Surrogate-model predictions

According to ML-predicted HSE06, Mn in interstitial configuration, q = +2 in HfO2 (polar orthorhombic) has an energy barrier for diffusion (excluding formation) of 2.84 eV.
At the surrogate r2SCAN level, Hf atom at an interstitial site in the 0 charge state in SiC (3C) shows a migration energy of 1.73 eV.